Machine-learning estimates, not calculations

| crystal | space group | system | method | binding energy (positive if they attract) (between neutral defects) [eV] |
|---|---|---|---|---|
| HfO2 | Pca21 | vacancy of Hf next to a vacancy of Hf | estimated HSE06 | 1.51 |